crystal; symmetry; system; functional; defect formation energy E_form of a closely spaced antisite pair [eV]
ZrNiIr; Cmmm, No. 65; nickel–iridium anti-site defect pair, charge: 0; ML-r2SCAN; 0.11
Ba₄In₆Se₁₃; Iba2, No. 45; barium–indium anti-site defect pair, charge: 0; ML-r2SCAN; 1.68
GeCu₂; Fd-3m, No. 227; copper–germanium anti-site defect pair, charge: 0; ML-r2SCAN; 0.79
orthorhombic inverse perovskite Sr₃SiO; -; strontium–silicon anti-site defect pair, charge: 0; ML-r2SCAN; 7.26
Nd₃NiGaS₇; P6₃, No. 173; gallium–neodymium anti-site defect pair, charge: 0; ML-r2SCAN+rVV10; 2.83
L10 TaIr; -; iridium–tantalum anti-site defect pair, charge: 0; ML-r2SCAN; 1.56
MgBaS₂; R3m, No. 160; barium–magnesium anti-site defect pair, charge: 0; ML-r2SCAN; 1.98
UTiNb₂O₁₀; Fddd, No. 70; titanium–niobium anti-site defect pair, charge: 0; ML-r2SCAN; 0.24
Ba2Y2Ti4VSi7; I4/mcm; V and Si on each other's sites, charge: 0; ML-r2SCAN; 1.93
Cu₂Ti₃O₇; P2₁/c, No. 14; copper–titanium anti-site defect pair, charge: 0; ML-r2SCAN; 1.34
NaDyF4; Pnma; Na and Dy on each other's sites, charge: 0; ML-r2SCAN; 1.21
Pb3Nb2Se8; C2/m; Nb and Pb on each other's sites, charge: 0; ML-r2SCAN+rVV10; 1.64
Ba₂RhAs; P2₁/m, No. 11; arsenic–rhodium anti-site defect pair, charge: 0; ML-r2SCAN; 1.62
Sr₂TiO₄; P2₁/c, No. 14; titanium–strontium anti-site defect pair, charge: 0; ML-r2SCAN; 4.90
ScNbRu₂; Fm-3m, No. 225; ruthenium–niobium anti-site defect pair, charge: 0; ML-r2SCAN; 2.49
SiRu3; P-6m2; Si and Ru on each other's sites, charge: 0; ML-r2SCAN; 0.92
CeSi₂; Fd-3m, No. 227; cerium–silicon anti-site defect pair, charge: 0; ML-r2SCAN; 4.23
SrBe2As2; Pnma; Be and As on each other's sites, charge: 0; ML-r2SCAN; 3.98
Ag₂SnTe₃; Imm2, No. 44; silver–tin anti-site defect pair, charge: 0; ML-r2SCAN+rVV10; 0.96
PrRhIn₄; Pmma, No. 51; indium–rhodium anti-site defect pair, charge: 0; ML-r2SCAN; 1.95
ZnP; Pbca, No. 61; phosphorus–zinc anti-site defect pair, charge: 0; ML-r2SCAN; 2.85
Sc₁₄HfNb; Amm2, No. 38; hafnium–niobium anti-site defect pair, charge: 0; ML-r2SCAN; -0.18
LaTa3S9; Pnma; La and Ta on each other's sites, charge: 0; ML-r2SCAN; 3.48
Ge₃CoB₇; Cmcm, No. 63; cobalt–germanium anti-site defect pair, charge: 0; ML-r2SCAN; 2.35